ML estimates for materials that may not exist (not first-principles results):

ML-DFT (r2SCAN) run on SrCa24P5S36 [P4/mmm] finished: estimated band gap = 0.0 eV
ML-DFT (r2SCAN) run on InZr4B7 [P-3m1] finished: estimated band gap = 0.0 eV